Machine-learning estimates, not calculations

crystal  functional  remark  work of separation [J/m²]
cubic Cu15Si4(110)/cubic Li(110) interface  estimated r2SCAN+rVV10  -  2.14
cubic FeCo(110)/orthorhombic FeAl6(001) interface  estimated r2SCAN+rVV10  -  4.1
Fm-3m Ca(100) on Pm-3m ZrRu(100)  estimated r2SCAN+rVV10  -  2.74
tetragonal Ir3Si(101)/cubic TmAu(110) interface  estimated r2SCAN+rVV10  -  3.93
orthorhombic SrSn(001)/orthorhombic Cu2ZnSiS4(010) interface  estimated r2SCAN+rVV10  this method failed a lab check: work of separation  0.81
P63/mmc Ti2InN(0001) on C2/m Zn2V2O7(110)  estimated r2SCAN+rVV10  this method failed a lab check: work of separation  4.49
tetragonal Mo2N(001)/trigonal Sc2C(0001) interface  estimated r2SCAN+rVV10  -  3.25
tetragonal LaOF(101)/cubic Li2Te(111) interface  estimated r2SCAN+rVV10  -  0.54
R-3c NaNO3(10-11) on R-3 Ba2BiSbO6(11-20)  estimated r2SCAN+rVV10  -  0.45
rhombohedral NiS(11-20)/tetragonal CuBS2(101) interface  estimated r2SCAN+rVV10  this method failed a lab check: work of separation  0.98
hexagonal Ho(10-10)/tetragonal Pd4Se(001) interface  estimated r2SCAN+rVV10  -  4.31
Pnma NiSi(011) on P213 PtAl(100)  estimated r2SCAN+rVV10  -  2.58
C2 Ni5Ge3(100) on P-3m1 Sc2C(01-11)  estimated r2SCAN+rVV10  -  3.36
cubic Si(110)/orthorhombic Ca3AsN(100) interface  estimated r2SCAN+rVV10  -  1.69
tetragonal CuGaS2(101)/monoclinic HfSe3(001) interface  estimated r2SCAN+rVV10  -  0.28
orthorhombic HfGe2(010)/rhombohedral Sb2Te3(0001) interface  estimated r2SCAN+rVV10  this method failed a lab check: work of separation  1.06
monoclinic NbTe2(10-1)/monoclinic MoO2(10-1) interface  estimated r2SCAN+rVV10  -  0.37
I41/amd Sn(101) on P63/mmc Ti2InN(0001)  estimated r2SCAN+rVV10  -  3.28
tetragonal IrO2(100)/cubic Na(110) interface  estimated r2SCAN+rVV10  -  2.35
Pm-3m YbPd(111) on P6/mmm LaCu2(0001)  estimated r2SCAN+rVV10  -  2.81
I4/mcm W5Si3(110) on Fm-3m RbBr(110)  estimated r2SCAN+rVV10  this method failed a lab check: work of separation  0.59
I4/m Zr5Te4(110) on I-42m Cu2HgGeS4(110)  estimated r2SCAN+rVV10  this method failed a lab check: work of separation  0.72
cubic Al(111)/cubic GaP(111)B interface  estimated r2SCAN+rVV10  this method failed a lab check: work of separation  1.5
tetragonal NbPd3(001)/cubic RbCaF3(100) interface  estimated r2SCAN+rVV10  this method failed a lab check: work of separation  1.02
Pm-3m NbRh3(100) on P4/mmm Ba2Nb5O9(001)  estimated r2SCAN+rVV10  -  2
cubic Pt(110)/orthorhombic PtSi(101) interface  estimated r2SCAN+rVV10  -  4.11
Fm-3m PbSe(100) on I4/mmm Sr4As2O(001)  estimated r2SCAN+rVV10  -  0.79
cubic KF(100)/cubic AlSb(100) interface  estimated r2SCAN+rVV10  -  0.51
TiN(001) on B-ended AlB2(0001) (aluminium diboride structure)  estimated r2SCAN+rVV10  this method has passed no lab check, and failed one on pairs that react  2.28
orthorhombic InGaN2(010) [wurtzite (10-10)]/tetragonal ZnSb2O6(101) interface  estimated r2SCAN+rVV10  -  1.45
cubic Al(111)/hexagonal Sc5Ge3(0001) interface  estimated r2SCAN+rVV10  -  2.07
cubic YMg(110)/cubic La2Zr2O7(110) interface  estimated r2SCAN+rVV10  this method failed a lab check: work of separation  1.24